Estimated by a model fitted to DFT

We ran ML-r2SCAN+rVV10 on P-6m2 ZrTe(10-11) on P63mc CdSe(11-20) (remark: this method failed a lab check: work of separation) and found that its W$_{sep}$ is 1.43 J m-2.

We ran ML-r2SCAN+rVV10 on Fm$\bar{3}$m ScSb(100) with a Cmcm NbB(001) overlayer and found that its W$_{sep}$ is 2.32 J m-2.

When Ibam Ba$_2$ZnSb$_2$(010) with a Fm$\bar{3}$m Pd(111) overlayer is calculated with ML-r2SCAN+rVV10 (remark: this method failed a lab check: work of separation), the W$_{sep}$ is 2.07 J m-2.

We ran ML-r2SCAN+rVV10 on Au(001) on HfSiO4(101) (zircon structure) (remark: this method failed a lab check: a work of adhesion's change between two substrates) and found that its W$_{sep}$ is 0.95 J m-2.

When Pnma IrGe(001) on Pnma MoO3(100) is calculated with ML-r2SCAN+rVV10 (remark: this method failed a lab check: work of separation), the W$_{sep}$ is 0.84 J m-2.

When Immm RbO(013) with a Fm$\bar{3}$m Al(100) overlayer is calculated with ML-r2SCAN+rVV10 (remark: this method failed a lab check: work of separation), the W$_{sep}$ is 0.33 J m-2.

When P$\bar{3}$m1 BaMg$_2$Sb$_2$(0001) with a P4/mmm TiAl(101) overlayer is calculated with ML-r2SCAN+rVV10 (remark: this method failed a lab check: work of separation), the W$_{sep}$ is 1.41 J m-2.

We ran ML-r2SCAN+rVV10 on P6$_3$/mmc WSe$_2$(0001) with an Im$\bar{3}$m Ra(110) overlayer (remark: this method failed a lab check: work of separation) and found that its W$_{sep}$ is 0.74 J m-2.

When P6/mmm SrPd$_5$(11$\bar{2}$1) with an I4/mcm W$_2$B(211) overlayer is calculated with ML-r2SCAN+rVV10, the W$_{sep}$ is 3.86 J m-2.

When Im$\bar{3}$m Na(110) with a Fd$\bar{3}$m YNi$_2$(100) overlayer is calculated with ML-r2SCAN+rVV10, the W$_{sep}$ is 1.2 J m-2.

When Pnma CuSbS$_2$(001) with a Pm$\bar{3}$m AuZn(100) overlayer is calculated with ML-r2SCAN+rVV10 (remark: this method failed a lab check: work of separation), the W$_{sep}$ is 1.16 J m-2.

When Pm$\bar{3}$m MgAg(110) with an I4/mcm TiSb$_2$(112) overlayer is calculated with ML-r2SCAN+rVV10, the W$_{sep}$ is 1.5 J m-2.

We ran ML-r2SCAN+rVV10 on R$\bar{3}$m Sr$_3$V$_2$O$_8$(01$\bar{1}$2) with an I4/mcm W$_2$B(101) overlayer (remark: this method failed a lab check: work of separation) and found that its W$_{sep}$ is 1.52 J m-2.

When rutile-structured IrO$_2$(101) covered by Al(001) is calculated with ML-r2SCAN+rVV10 (remark: this method has passed no lab check, and failed one on pairs that react), the W$_{sep}$ is 4.76 J m-2.

When R3m MoS$_2$(0001) with a Pm$\bar{3}$m SrMg(100) overlayer is calculated with ML-r2SCAN+rVV10 (remark: this method failed a lab check: work of separation), the W$_{sep}$ is 1.21 J m-2.

When P$\bar{3}$m1 SrMg$_2$As$_2$(0001) with a F$\bar{4}$3m ZnTe(111)A overlayer is calculated with ML-r2SCAN+rVV10, the W$_{sep}$ is 0.69 J m-2.

We ran ML-r2SCAN+rVV10 on P$\bar{4}$m2 AlInAs$_2$(100) [zincblende (110)] with a C2/m CuAl(001) overlayer (remark: this method failed a lab check: work of separation) and found that its W$_{sep}$ is 1.72 J m-2.

We ran ML-r2SCAN+rVV10 on R$\bar{3}$m RbLaSe$_2$(0001) with a C2/m Ga$_4$GeO$_8$(20$\bar{1}$) overlayer and found that its W$_{sep}$ is 0.54 J m-2.

When P63/mmc Mo2GaC(0001) on Pnma MgB4(001) is calculated with ML-r2SCAN+rVV10 (remark: this method failed a lab check: work of separation), the W$_{sep}$ is 5.32 J m-2.

When Pnnm CaCl$_2$(010) with an I4/mcm Mo$_5$Si$_3$(101) overlayer is calculated with ML-r2SCAN+rVV10 (remark: this method failed a lab check: work of separation), the W$_{sep}$ is 0.88 J m-2.

We ran ML-r2SCAN+rVV10 on Cmcm AgCuS(001) with a Pnnm InS(010) overlayer and found that its W$_{sep}$ is 0.96 J m-2.

We ran ML-r2SCAN+rVV10 on R$\bar{3}$m KErTe$_2$(0001) with a R$\bar{3}$m Bi$_2$GeTe$_4$(0001) overlayer and found that its W$_{sep}$ is 0.29 J m-2.

When CrB-structured VB(101) covered by TiAl(101) is calculated with ML-r2SCAN+rVV10 (remark: this method has passed no lab check, and failed one on pairs that react), the W$_{sep}$ is 4 J m-2.

When F$\bar{4}$3m TiNiSn(110) with a Pnma Sr$_3$GeO(100) overlayer is calculated with ML-r2SCAN+rVV10, the W$_{sep}$ is 1.48 J m-2.

When P4132 Ta3Al2C(100) on Fm-3m Rb2SnCl6(100) is calculated with ML-r2SCAN+rVV10 (remark: this method failed a lab check: work of separation), the W$_{sep}$ is 0.78 J m-2.

When P63mc AlN(11-20) on P21/m HfS3(001) is calculated with ML-r2SCAN+rVV10, the W$_{sep}$ is 0.39 J m-2.

When R$\bar{3}$m NaRhO$_2$(10$\bar{1}$4) with a Pnma NiSi(111) overlayer is calculated with ML-r2SCAN+rVV10 (remark: this method failed a lab check: work of separation), the W$_{sep}$ is 2.36 J m-2.

When P21/c MoO2(100) on Pm-3m ZrIr3(111) is calculated with ML-r2SCAN+rVV10, the W$_{sep}$ is 2.58 J m-2.

We ran ML-r2SCAN+rVV10 on R-3m NaErS2(0001) on Pmn21 Cu2HgSiSe4(010) and found that its W$_{sep}$ is 0.34 J m-2.

We ran ML-r2SCAN+rVV10 on Fm-3m La(100) on Fm-3m K2Te(110) (remark: this method failed a lab check: work of separation) and found that its W$_{sep}$ is 0.61 J m-2.

We ran ML-r2SCAN+rVV10 on R$\bar{3}$m Ca$_2$PI(10$\bar{1}$4) with a Pm$\bar{3}$m TmAu(100) overlayer (remark: this method failed a lab check: work of separation) and found that its W$_{sep}$ is 1.21 J m-2.

We ran ML-r2SCAN+rVV10 on Pm$\bar{3}$m CsPbBr$_3$(110) with an I$\bar{4}$2d CuInSe$_2$(110) overlayer and found that its W$_{sep}$ is 0.34 J m-2.